# Properties predicted by machine learning for possibly hypothetical materials (not calculations)

amorphous Sn–Si–In–O (21.9 at.% Sn, 9.4 at.% Si, 2.4 at.% In and 66.3 at.% O) by ML-r2SCAN+rVV10 (remark: a learned potential made the glass) -> formation energy relative to the pure elements -2.04 eV/atom
orthorhombic intermetallic Nd₃Al₁₅Ni₄Pd₂ (Cmmm), (131) surface by ML-BEEF-vdW, on RPBE's structures -> E_ads(H) from BEEF-vdW -0.46 eV